Machine-learning estimates, not calculations

ML-r²SCAN predicts that Sb interstitial migration in β-Ga<sub>2</sub>O<sub>3</sub> [C2/m, No. 12] (1+ charge state) has a migration barrier of 0.56 eV.

estimated HSE predicts that the Ca-Mn pair (Ca<sub>Hf</sub>–Mn<sub>i</sub>) in monoclinic HfO<sub>2</sub> [P2<sub>1</sub>/c, No. 14] has a binding energy (positive if they attract) (Ca_Hf(-2) + Mn_i(+4) → Ca_Hf–Mn_i(+2)) of 2.6 eV.

ML-predicted HSE predicts that Al on Sn's site next to W on Sn's site in rutile SnO2 [P42/mnm] (remark: shallow levels aren't counted) has a transition level above valence band (+1/0) of 2.69 eV.

ML-HSE gives the N-Sb pair (N<sub>O</sub>–Sb<sub>Al</sub>) in alpha-Al<sub>2</sub>O<sub>3</sub> a binding energy (positive if they attract) (N_O(+2) + Sb_Al(+2) → N_O–Sb_Al(+4)) of -1.19 eV.

ML-estimated r²SCAN gives vanadium interstitial migration in 4H-SiC [P6<sub>3</sub>mc, No. 186] (2+ charge state) a migration barrier of 2.98 eV.

ML-predicted HSE gives Mn on Ti's site next to Si on O's site in anatase TiO2 [I41/amd] (remark: shallow levels aren't counted) a transition level above valence band (+8/+7) of 0.37 eV.

surrogate HSE gives Ag on Si's site next to interstitial Li in diamond cubic Si [Fd-3m] a binding energy (positive if they attract) (Fermi level at the valence band's top) of 0.26 eV.

ML-estimated r²SCAN gives Co interstitial migration in bixbyite Y<sub>2</sub>O<sub>3</sub> [Ia-3, No. 206] (3+ charge state) a migration barrier of 1.55 eV.

ML-estimated HSE gives the Ga-C pair (Ga<sub>Al</sub>–C<sub>i</sub>) in 2H-AlN a binding energy (positive if they attract) (between neutral defects) of 0.1 eV.

ML-predicted HSE gives the Ag-Ge pair (Ag<sub>Zr</sub>–Ge<sub>Zr</sub>) in monoclinic ZrO<sub>2</sub> [P2<sub>1</sub>/c, No. 14] a binding energy (positive if they attract) (between neutral defects) of 0.67 eV.

surrogate r²SCAN predicts that C-vacancy-assisted migration of C-site O in diamond-cubic C [Fd-3m, No. 227] (1- charge state) has a migration barrier of 5.62 eV.

ML-HSE gives the Ba-Sr pair (Ba<sub>Ga</sub>–Sr<sub>Zn</sub>) in monoclinic InGaZnO<sub>4</sub> [P2/m, No. 10] (compositionally ordered alloy) a binding energy (positive if they attract) (between neutral defects) of 0.28 eV.

ML-estimated HSE predicts that the Ag-Ta pair (Ag<sub>Ga</sub>–Ta<sub>Ga</sub>) in hexagonal GaN has a binding energy (positive if they attract) (Ag_Ga(-2) + Ta_Ga(+2) → Ag_Ga–Ta_Ga(0)) of 2.01 eV.

surrogate HSE predicts that the Cu-Nb pair (Cu<sub>In</sub>–Nb<sub>In</sub>) in c-In<sub>2</sub>O<sub>3</sub> has a binding energy (positive if they attract) (Cu_In(0) + Nb_In(+2) → Cu_In–Nb_In(+2)) of 0.34 eV.

surrogate HSE predicts that the Mg-Te pair (Mg<sub>Ge</sub>–Te<sub>O</sub>) in α-quartz GeO<sub>2</sub> [P3<sub>1</sub>21, No. 152] has a binding energy (positive if they attract) (Mg_Ge(0) + Te_O(+1) → Mg_Ge–Te_O(+1)) of 4.35 eV.

surrogate HSE gives the Cu-Mo pair (Cu<sub>Sr</sub>–Mo<sub>Ti</sub>) in tetragonal SrTiO<sub>3</sub> [I4/mcm, No. 140] (remark: shallow levels aren't counted) a transition level above valence band (0/-1) of 3.16 eV.

estimated HSE gives Si on As's site next to interstitial Na in cubic BAs [F-43m] a binding energy (positive if they attract) (Si_As(-1) + Na_i(+1) → Si_As–Na_i(0)) of 0.61 eV.

ML-predicted HSE gives the Ga-N pair (Ga<sub>Si</sub>–N<sub>i</sub>) in low quartz (SiO<sub>2</sub>) a binding energy (positive if they attract) (between neutral defects) of 3.05 eV.

ML-estimated HSE gives the Mg-Mn pair (Mg<sub>Hf</sub>–Mn<sub>i</sub>) in monoclinic ordered Hf<sub>0.5</sub>Zr<sub>0.5</sub>O<sub>2</sub> [Pc, No. 7] (compositionally ordered alloy) a binding energy (positive if they attract) (between neutral defects) of 5.9 eV.

ML-HSE gives the F-Si pair (F<sub>As</sub>–Si<sub>As</sub>) in ZB GaAs a binding energy (positive if they attract) (Fermi level at the conduction band's bottom) of 0.13 eV.

surrogate HSE predicts that O on S's site next to interstitial S in zinc-blende ZnS [F-43m] (remark: shallow levels aren't counted) has a transition level above valence band (+2/+1) of 0.31 eV.

surrogate HSE gives the O-Sc pair (O<sub>Si</sub>–Sc<sub>Ge</sub>) in zinc-blende Si<sub>0.5</sub>Ge<sub>0.5</sub> (compositionally ordered alloy) (remark: shallow levels aren't counted) a transition level above valence band (0/-1) of 0.66 eV.

ML-HSE gives the Hf-vacancy pair (Hf<sub>Si</sub>–V<sub>Si</sub>) in beta-Si<sub>3</sub>N<sub>4</sub> a binding energy (positive if they attract) (Hf_Si(0) + v_Si(0) + h⁺ → Hf_Si–v_Si(+1)) of 1.46 eV.

ML-estimated HSE gives the Li-H pair (Li<sub>Ca</sub>–H<sub>i</sub>) in alpha-CaF<sub>2</sub> a binding energy (positive if they attract) (Li_Ca(-1) + H_i(-1) → Li_Ca–H_i(-2)) of -0.3 eV.